- a-Ge37P10H8Se45: ML-r2SCAN with HSE06's shift (remark: a learned potential made the glass; this method failed a lab check) estimated Tauc bandgap Eg 1.1 eV
- amorphous 25Al2O3-43.7WO3-31.2TiO2 (mol%): ML-r2SCAN with HSE06's shift (remark: a learned potential made the glass; this method failed a lab check) estimated Tauc bandgap Eg 4.2 eV
- amorphous Pt62Sc38 oxynitride with 27% N: ML-r2SCAN with HSE06's shift (remark: a learned potential made the glass; this method failed a lab check) estimated Tauc bandgap Eg 3.1 eV
- amorphous 63La2O3-37Al2O3 (mol%): ML-r2SCAN with HSE06's shift (remark: a learned potential made the glass; this method failed a lab check) estimated Tauc bandgap Eg 5.4 eV
- amorphous B35Sc35Al30 oxide: ML-r2SCAN with HSE06's shift (remark: a learned potential made the glass; this method failed a lab check) estimated Tauc bandgap Eg 6.0 eV
- a-Ta37As27Te22S14: ML-r2SCAN with HSE06's shift (remark: a learned potential made the glass; this method failed a lab check) estimated Tauc bandgap Eg 1.8 eV
- a-Si0.83B0.17O1.059N0.57: ML-r2SCAN with HSE06's shift (remark: a learned potential made the glass; this method failed a lab check) estimated Tauc bandgap Eg 5.4 eV
- amorphous Zn72Al15Te13 oxide: ML-r2SCAN with HSE06's shift (remark: a learned potential made the glass; this method failed a lab check) estimated Tauc bandgap Eg 3.0 eV
- amorphous As9Ge16Se70Si5: ML-r2SCAN with HSE06's shift (remark: a learned potential made the glass; this method failed a lab check) estimated Tauc bandgap Eg 1.8 eV
- a-Ge28Si7Se44S21: ML-r2SCAN with HSE06's shift (remark: a learned potential made the glass; this method failed a lab check) estimated Tauc bandgap Eg 1.7 eV
- amorphous 71SiO2-16.8Al2O3-12.3B2O3 (mol%): ML-r2SCAN with HSE06's shift (remark: a learned potential made the glass; this method failed a lab check) estimated Tauc bandgap Eg 7.0 eV
- amorphous 57.5La2O3-42.5SiO2 (mol%): ML-r2SCAN with HSE06's shift (remark: a learned potential made the glass; this method failed a lab check) estimated Tauc bandgap Eg 5.5 eV
- amorphous Al45La35Zr16Hf4 oxynitride with 85% N: ML-r2SCAN with HSE06's shift (remark: a learned potential made the glass; this method failed a lab check) estimated Tauc bandgap Eg 3.1 eV
- amorphous Ta35Ti30Si24Al11 oxide: ML-r2SCAN with HSE06's shift (remark: a learned potential made the glass; this method failed a lab check) estimated Tauc bandgap Eg 4.4 eV
- a-Ge32Sb25Te43: ML-r2SCAN with HSE06's shift (remark: a learned potential made the glass; this method failed a lab check) estimated Tauc bandgap Eg 0.4 eV
- amorphous Zr61Al22Y11La6 oxide: ML-r2SCAN with HSE06's shift (remark: a learned potential made the glass; this method failed a lab check) estimated Tauc bandgap Eg 5.3 eV
- a-As53W15Ti14La18: ML-r2SCAN with HSE06's shift (remark: a learned potential made the glass; this method failed a lab check) estimated Tauc bandgap Eg 2.1 eV
- a-Ge7Se84Te9: ML-r2SCAN with HSE06's shift (remark: a learned potential made the glass; this method failed a lab check) estimated Tauc bandgap Eg 1.3 eV
- amorphous As22Se78: ML-r2SCAN with HSE06's shift (remark: a learned potential made the glass; this method failed a lab check) estimated Tauc bandgap Eg 1.5 eV
- a-Mg51Se45Te4: ML-r2SCAN with HSE06's shift (remark: a learned potential made the glass; this method failed a lab check) estimated Tauc bandgap Eg 2.7 eV
- amorphous Mg11Si23Sb9Se57: ML-r2SCAN with HSE06's shift (remark: a learned potential made the glass; this method failed a lab check) estimated Tauc bandgap Eg 2.0 eV
- a-As22Ba44Te34: ML-r2SCAN with HSE06's shift (remark: a learned potential made the glass; this method failed a lab check) estimated Tauc bandgap Eg 1.8 eV
- amorphous 82.3HfO2-13.5MgO-4.2Al2O3 (mol%): ML-r2SCAN with HSE06's shift (remark: a learned potential made the glass; this method failed a lab check) estimated Tauc bandgap Eg 5.6 eV
- amorphous 29.7La2O3-26.6B2O3-23.4ZrO2-20.3BaO (mol%): ML-r2SCAN with HSE06's shift (remark: a learned potential made the glass; this method failed a lab check) estimated Tauc bandgap Eg 5.5 eV
- amorphous 62.7La2O3-20.3SiO2-6.8P2O5-10.2BaO (mol%): ML-r2SCAN with HSE06's shift (remark: a learned potential made the glass; this method failed a lab check) estimated Tauc bandgap Eg 5.3 eV
- amorphous Zr60Hf22La14Ti4 oxide: ML-r2SCAN with HSE06's shift (remark: a learned potential made the glass; this method failed a lab check) estimated Tauc bandgap Eg 4.9 eV
- a-K0.44Ga0.24Ca0.17Si0.15O0.83N0.147: ML-r2SCAN with HSE06's shift (remark: a learned potential made the glass; this method failed a lab check) estimated Tauc bandgap Eg 3.5 eV
- amorphous 32.2Ta2O5-60.1SiO2-7.7Al2O3 (mol%): ML-r2SCAN with HSE06's shift (remark: a learned potential made the glass; this method failed a lab check) estimated Tauc bandgap Eg 5.0 eV
- a-P0.31Si0.26Al0.22La0.21O1.484N0.304: ML-r2SCAN with HSE06's shift (remark: a learned potential made the glass; this method failed a lab check) estimated Tauc bandgap Eg 5.6 eV
- a-Al0.84Hf0.11Sc0.05O0.451N0.736: ML-r2SCAN with HSE06's shift (remark: a learned potential made the glass; this method failed a lab check) estimated Tauc bandgap Eg 4.0 eV
- amorphous Ge21S14Te62Se3: ML-r2SCAN with HSE06's shift (remark: a learned potential made the glass; this method failed a lab check) estimated Tauc bandgap Eg 0.7 eV
- amorphous B30Ga13Te39S18: ML-r2SCAN with HSE06's shift (remark: a learned potential made the glass; this method failed a lab check) estimated Tauc bandgap Eg 1.3 eV